| crystal | theory | remark | ideal work of separation (W_sep) [J/m2] |
|---|---|---|---|
| P63/mmc NiSb(10-10) on Pm-3m Ni3Ge(100) | ML-r²SCAN+rVV10 | this method failed a lab check | 2.93 |
| Fm-3m Al(111) on R-3m GaGeTe(0001) | ML-r²SCAN+rVV10 | this method failed a lab check | 0.34 |
| Pm-3m TiRe(110) on top of Cmcm ZrSi(010), lattice match 3 | ML-r²SCAN+rVV10 | this method failed a lab check | 4.11 |
| Ia-3 Mg3P2(100) on top of P21/c Ba3As14(010) | ML-r²SCAN+rVV10 | this method failed a lab check | 0.73 |
| F-43m ScNiBi(100) on top of Fm-3m TaC(100) | ML-r²SCAN+rVV10 | this method failed a lab check | 2.04 |
| Pm-3m LaMg(110) on top of C2 BaTi2O5(10-1) | ML-r²SCAN+rVV10 | this method failed a lab check | 2.30 |
| P3121 BeF2(10-11) on I41/amd GdVO4(100) | ML-r²SCAN+rVV10 | this method failed a lab check | 1.20 |
| Fm-3m Au(110) on top of F-43m BP(110), lattice match 3 | ML-r²SCAN+rVV10 | this method failed a lab check | 1.87 |